Estimates, from a fitted model

# ML-estimated lattice contribution to the thermal conductivity [W/mK]; ML-estimated bulk modulus [GPa]
Cs3BSb0.25As1.75: 0.442, 14
Ge3Pd2S3: 5.4, 79
YbNbTe: 4.34, 70
Pd0.995Rh0.005As2: 12.3, 150
Tb2P7Os12: 6.1, 260
Li2CdAu: 4.01, 58
Si3Ru: 8.9, 170
Pr2Ru3Sn5: 2.46, 110
Ce0.9Tb0.1In7Pt2: 1.73, 80
BaPd2Mg0.02As1.98: 2.01, 66
CdIn4As4Se: 6.4, 57
GaIP6 (Im-3): 4.42, 30
AgRu3As2: 3.01, 170
LuPdSn: 3.46, 110
Ta0.81Co0.92Ni0.08Sb: 2.56, 150
CuPSe: 4.39, 73
Fe3Sn0.46P0.54: 3.46, 130
Sr0.2784Eu0.6816Fe4Sb11.94: 1.50, 90
Zn2CuGeH6C2: 2.95, 29
Gd2AlTe: 3.09, 57
CuK0.21Al0.79Te2: 1.81, 36
Ba2SSe: 4.36, 44
BaAgN: 2.04, 57
Cr4GeAs2: 3.92, 100
Sr3Al4InAs7: 2.54, 54
NaGdCdTe3: 0.87, 28
FeTi3: 10.4, 130
TaCoIn: 5.7, 170
Er6CoGa2: 2.12, 62
Ti4Al7V: 12.6, 110
CdAs2Te: 1.23, 45
SeCuSbO: 1.31, 79